ML estimates for possibly hypothetical materials:

Mn3Ni2PtN9 (I4mm, No. 107) | ML-DFT-HSE06 | estimated energy band gap 0.00 eV
Sr7Zr(BO3)6 (R-3, No. 148), point defect Nb_Zr, under the most favorable growth conditions for the defect | ML-r2SCAN with HSE06 band edges (remark: further charges may be stable) | formation energy with the Fermi level at midgap 0.56 eV
melt-quenched amorphous Hf0.54Zr0.31Al0.09Si0.06Ox | ML-r2SCAN+rVV10 (remark: a learned potential made the glass) | E-modulus 141 GPa
ZnGaAsS (R3m, No. 160), point defect N_S | ML-DFT-HSE06 (remark: further charges may be stable) | (0/-1) defect level above the top of the valence band 0.02 eV
largely disordered Al3Ru on amorphous ZrO2 | ML-DFT-r2SCAN (remark: a learned potential made the glass) | unrelaxed interfacial separation energy per unit area 2.60 J m⁻²
melt-quenched amorphous silicon boron aluminum oxynitride (Si0.58B0.3Al0.12O1.347N0.296) | ML-r2SCAN+rVV10 (remark: a learned potential made the glass) | E-modulus 77 GPa
Ga3Ir/amorphous alumina gate stack | ML-DFT-r2SCAN (remark: a learned potential made the glass) | unrelaxed interfacial separation energy per unit area 0.82 J m⁻²
Sn3PSe2 (I4/mmm, No. 139) | ML-r2SCAN+rVV10 | formation energy per atom -0.25 eV/atom
Au3NbAs4 (P-43m, No. 215), point defect Au_i | ML-DFT-HSE06 (remark: further charges may be stable) | (+1/0) defect level above the top of the valence band 0.75 eV
SrPt2S3 (P41212, No. 92) | an ML model of a calculation of effective masses (r2SCAN on HSE06's structure, without spin-orbit coupling) | direction-averaged hole mass 1.41 m_0
KNaSnGeSb2 (Cm, No. 8) | ML-r2SCAN+rVV10 | me* 0.28 m_0
lithium orthotantalate (P2/c, No. 13), 300 K | ML-DFT-r2SCAN | phonon thermal conductivity of the isotopically pure crystal 3.3 W/mK
Fe2P-type palladium silicide (0001) with a lanthanum(111) overlayer | ML-r2SCAN+rVV10 (remark: this method failed a lab check) | work of separation W_sep 3.04 J m⁻²
Ti4Cu4Tl (P4/nmm) | ML-DFT-r2SCAN | formation energy per atom -0.07 eV/atom
HgIrF6 (R-3, No. 148) | ML-DFT-HSE06 | estimated energy band gap 1.93 eV
monolayer zirconium disulfide/copper(100) interface | ML-r2SCAN+rVV10 with HSE06 band edges (remark: this method failed a lab check) | Ec − EF at the interface 0.37 eV
CuAl5O8 (P-31m, No. 162) | ML-DFT-r2SCAN (remark: without LO-TO splitting) | maximum zone-center phonon frequency (no LO-TO splitting) 833 cm-1
WGe2 (C2/m), (20-1) surface | ML-DFT-r2SCAN | *CO adsorption energy ΔE from r2SCAN -1.30 eV
gadolinium hafnate (Ibam, No. 72), migration of the O vacancy, ion charge: -2, path: the easiest | ML-r2SCAN on a learned potential's paths | barrier height for migration 0.52 eV
amorphous Ge10Fe7S83 | ML-r2SCAN+rVV10 (remark: a learned potential made the glass) | mass density ρm 2.40 g cm⁻³
SmZnAsO(101) surface (P4/nmm, No. 129), from the bulk band edges | ML-DFT-r2SCAN (remark: 4f levels left out) | valence band maximum below the vacuum level 3.79 eV
monoclinic niobium pentoxide (100)/orthorhombic calcium titanate (001) | ML-r2SCAN+rVV10 with HSE06 band edges | valence band step from CaTiO3 to Nb2O5 0.23 eV
nickel titanate (R-3, No. 148), migration of the O vacancy, ion charge: -2, path: the easiest | ML-HSE06 on a learned potential's paths | barrier height for migration 0.93 eV
CaHf2Zr2CoO10 (C2/c, No. 15) | ML-r2SCAN+U+rVV10 | estimated energy band gap 3.49 eV
silicon (I41/amd, No. 141), isolated Fe solute atom | ML-DFT-r2SCAN | ΔH_sol (elemental solute reference) 0.47 eV
AgCuSb2(100) surface (P4/nmm, No. 129) | ML-r2SCAN+rVV10 | electron work function 4.54 eV
AgMgInTe3 (Cc, No. 9), temperature: 300 | ML-DFT-r2SCAN | isotropic average of the lattice thermal conductivity tensor at 300 K without isotopic disorder (phonon Boltzmann equation, r2SCAN meta-GGA) 1.80 W/mK
monolayer ZrS3 on Ru(10-10) | ML-r2SCAN+rVV10 with HSE06 band edges (remark: this method failed a lab check) | Ec − EF at the interface 0.17 eV
InxGa1−xAs (x = 0.875)/In0.3125Al0.375Ga0.3125As0.3125Sb0.6875 heterostructure grown on GaSb(001) | ML-HSE06 with spin–orbit coupling (remark: this method failed a lab check) | conduction band step from In0.875Ga0.125As to In0.3125Al0.375Ga0.3125As0.3125Sb0.6875 0.88 eV
melt-quenched amorphous hafnium indium aluminum oxynitride (Hf0.38In0.36Al0.26O0.863N0.552) | ML-r2SCAN+rVV10 (remark: a learned potential made the glass) | E-modulus 134 GPa
AcAgGeTe3 (P3m1, No. 156) | ML-r2SCAN+rVV10, without spin-orbit coupling, over all directions | me* 0.44 m_0
melt-quenched amorphous In0.4Pb0.31Ge0.29Ox | ML-DFT-r2SCAN (remark: a learned potential made the glass) | static dielectric constant ε0 15.4